Estimates only: a machine-learned model predicted what each named method would give, and no value below is a calculation or measurement. Some random noise has been added.

ML-HSE06 puts the E<sub>b</sub> for neutral pair from neutral constituents (positive = bound) for the (Cr<sub>i</sub>–Pd<sub>i</sub>) defect complex in cubic BN (F-43m, no. 216) at 3.24 eV.
With exchange and correlation described by ML-r2SCAN, the relaxed work of separation for AgMg(110) on ScB2(10-11) with an amount of Cr equivalent to 1/3 ML where the two meet (remark: not checked against measurements) is 2.3 J m-2.
Here the work of separation for the Ag(111)-on-baddeleyite-structured HfO2(001) interface carrying 1/4 ML of Mn (remark: this method failed a lab check: a work of adhesion's change between two substrates) is given by ML-r2SCAN+rVV10 as about 1.1 J m-2.
In ML-HSE06, the pair binding energy for neutral defects (energy cost of separating the pair) associated with an Al substitutional on B adjacent to a Bi substitutional on As in zinc-blende boron arsenide is -0.2 eV.
Our ML-r2SCAN estimate of the relaxed separation work (lower of the values for leaving the impurity on the film or on the substrate) for Pt(111)/MgGa2O4(001) with 3.6e14 B atoms per square centimetre between film and substrate (remark: not checked against measurements) is 1.2 J m-2.
ML-r2SCAN puts the work of separation (relaxed, with the impurity staying on whichever surface gives the lower energy) for Ag(111) on La2SiO5(-101) with an amount of S equivalent to 0.60 ML where the two meet (remark: not checked against measurements) at 0.2 J m-2.
The entry for the (Ta_{i}–Si_{O}) defect complex in rutile O2Sn (P4_2/mnm) records the ML-HSE06 association energy (positive means attraction) for neutral defects as about -0.2 eV.
The ML-r2SCAN value of the film-substrate work of separation (including relaxation, with the impurity remaining on the surface where it is more stable) for the Mo(110)/Sr-terminated SrZrO3(101) interface after the addition of C at a dose of 1.3e15 cm^-2 (remark: not checked against measurements) is 0.7 J m-2.
With the ML-HSE06 functional, the binding energy (positive if they attract) (between neutral defects) for the C_O-W_i complex in α-quartz germania (P3121) works out to 4.7 eV.
The segregation energy (negative when the best interface site is more stable than a site inside the semiconductor) obtained with ML-r2SCAN for the As-on-Si substitution at the interface of Zr6FeAl2 on Si(100) (remark: an idealized interface) is -1.3 eV.
Here the complex binding energy for neutral pair from neutral constituents (energy released on pairing) for an interstitial Ni atom paired with a C self-interstitial (Ni_i–C_i) in diamond (C) is given by ML-HSE06 as 4.91 eV.
For the segregation energy (final minus initial energy as the dopant leaves the semiconductor interior for the best interface site) for an interface between HfGe and Si(111) containing a single Na interstitial (remark: an idealized interface), the ML-r2SCAN value is -0.3 eV.
If ML-HSE06 is used for the S–Fe complex (S_O–Fe_i) in o-HfO2 (Pca2_1), the resulting E_b for neutral defects (energy cost of separating the pair) is about 0.24 eV.
The interfacial work of separation (both surfaces relaxed, impurity retained by the one that binds it more strongly) for an interface holding S at an areal density of 8.4 nm^-2 between Nb(110) and BaO-terminated BaTiO3(001) (remark: not checked against measurements), according to ML-r2SCAN, is 0.71 J m-2.
ML-HSE06 | Ge-site Mn adjacent to Si-site Re in zinc-blende SiGe (an ordered alloy) | E_bind for neutral pair from neutral constituents (isolated defects minus complex) | 1.9 eV
Here the pairing energy for neutral defects (positive means attraction) for Cd on Ge's site next to O on Ge's site in zinc-blende SiGe (F-43m, an ordered alloy) is given by ML-HSE06 as 1.17 eV.
The ML-r2SCAN+rVV10 relaxed separation work for the Rh(001)-on-BaWO4(001) interface carrying a sheet density of 1.4e15 C atoms per cm² (remark: this method failed a lab check: a work of adhesion's change between two substrates) is 0.5 J m-2.
